Properties predicted by machine learning for possibly hypothetical materials

[an ML model of a dielectric-dependent hybrid with spin–orbit coupling] Na₀.₅K₀.₅SbO₃/BaGe₀.₇₅Ti₀.₂₅O₃, pseudomorphic on LaAl₀.₇₅Y₀.₂₅O₃(001) (remark: this method failed a lab check): conduction band offset (second layer relative to the first layer) = 1.65 eV
[ML-r2SCAN+rVV10] bilayer (ClO)₂SeO₄ (remark: this method failed a lab check): separation energy per unit area = 0.204 J/m2
[ML-DFT-r2SCAN] Sn₇N (space group P-43m), neutral V_{Sn} center, Sn-rich conditions: E_form = 0.62 eV
[ML-r2SCAN+rVV10] B3H4PtN3O7 (space group Cm): me* = 1.93 m_0
[ML-HSE06 with spin–orbit coupling] Al₀.₉₃₇₅In₀.₀₆₂₅Sb/GaSb, pseudomorphic on InAs(110) (remark: this method failed a lab check): conduction band offset (second layer relative to the first layer) = -0.30 eV
[ML-DFT-r2SCAN] Ba₃Zn₂In₉Au₉ (space group P-62m): plasma energy ħω_p = 4.02 eV
[ML-HSE06 with spin–orbit coupling] AlSb₀.₈₁₂₅As₀.₁₈₇₅/In₀.₃₁₂₅Al₀.₆₈₇₅As₀.₃₇₅Sb₀.₆₂₅, pseudomorphic on GaSb(001) (remark: this method failed a lab check): valence band offset (first layer relative to the second layer) = -0.04 eV
[ML-DFT-r2SCAN] YBe₃VO₇ (space group I4₁/a): average linear thermal expansion coefficient at 300 K = 6.8 10⁻⁶/K
[ML-r2SCAN+rVV10 with HSE06 band edges] monolayer GaTe on a CoSi₂(111) electrode (remark: this method failed a lab check): ΦBn = 1.27 eV
[ML-DFT-r2SCAN] CaAgW₂O₈ (space group I-42d): me* = 3.6 m_0
[an ML model of a dielectric-dependent hybrid with spin–orbit coupling] β-ScGaO₃/β-Al₀.₂₅In₀.₂₅Ga₁.₅O₃, pseudomorphic on β-AlGaO₃(010) (remark: this method failed a lab check): valence band offset (first layer relative to the second layer) = 0.09 eV
[ML-DFT-r2SCAN] GaTi₃N₄ (space group P321), (10-11) face: specific surface energy = 1.34 J/m2
[ML-DFT-r2SCAN] a-SiO₂/GeO_x/a-HfO₂ (remark: a learned potential made the glass; this method failed a lab check; the HfO2 is largely crystalline): threshold voltage shift = -0.060 V
[ML-r2SCAN with HSE06 band edges] AlGaAs₂(001) covered by MgAu (remark: this method failed a lab check): ΦBn = 0.95 eV
[ML-DFT-r2SCAN] HfMg₂ZrZn₂O₈ (space group P-1): static εr = 15.7
[ML-r2SCAN+rVV10] Ag(001) on SiC(10−10) (4H structure) (remark: this method failed a lab check): interface separation energy = 2.10 J/m2
[ML-r2SCAN+rVV10] Mg(0001) on SrO(110) (rock salt structure) (remark: this method failed a lab check): interface separation energy = 1.23 J/m2
[ML-DFT-r2SCAN] CrCuAs (space group Pnma), (210) face: hydrogen adsorption energy calculated with the r²SCAN functional = -0.31 eV
[ML-BEEF-vdW, on RPBE's structures] Ba₇CuAu₄ (space group Cm), (010) face: energy of adsorption Ead of chlorine at the BEEF-vdW level = -2.88 eV
[ML-r2SCAN+rVV10] bilayer YAgP₂Se₆ (remark: this method failed a lab check): separation energy per unit area = 0.249 J/m2
[ML-DFT-r2SCAN] TaMn₂Pt₈ (space group C2/m), (20-1) face: workfunction = 4.88 eV
[ML-DFT-HSE06] Zn₃InGaO₆ (space group R3m): high-frequency dielectric constant = 3.77
[ML-DD-RSH-CAM] LaSb₃O₉ (space group Cmcm), Ce_{La} center (remark: further charges may be stable): transition level ε(+/0) measured from the VBM = 2.35 eV
[ML-DFT-r2SCAN] niobium in cobalt at 500 K: Gibbs free energy of grain boundary segregation = -0.55 eV
[ML-HSE06 with spin–orbit coupling] AlP/In₀.₅₆₂₅Al₀.₄₃₇₅As₀.₆₈₇₅Sb₀.₃₁₂₅, pseudomorphic on GaAs(110) (remark: this method failed a lab check): conduction band offset (second layer relative to the first layer) = 0.03 eV
[ML-DFT-r2SCAN] Zn₃Au₂O₆ (space group Cccm), (130) face: specific surface energy = 0.80 J/m2
[ML-DFT-r2SCAN] amorphous Al₂O₃ with a crystalline HfYC₂ overlayer, with 2 O/nm² at the interface (remark: a learned potential made the glass; this method failed a lab check): effective work function (EWF) = 3.40 eV
[ML-r2SCAN+rVV10] perovskite dysprosium orthogallate, (210) face (remark: 4f levels left out): E_vac − E_VBM = 6.67 eV
[ML-r2SCAN+rVV10] I4/mcm CsN3(110) on Pm-3m RuAl(110) (remark: this method failed a lab check): work of separation per unit area = 0.40 J/m2
[ML-DFT-r2SCAN] AlP(001) covered by HfC: interface energy E_int = 1.06 J/m2
[ML-r2SCAN+rVV10] RuAsP₃ (space group P1), evaluated at temperature T = 300 K: isotopically pure lattice thermal conductivity = 30.3 W m⁻¹ K⁻¹
[ML-DFT-r2SCAN] SrAs2 (space group Fd-3m) (remark: without LO-TO splitting): highest Γ-point phonon frequency = 202 1/cm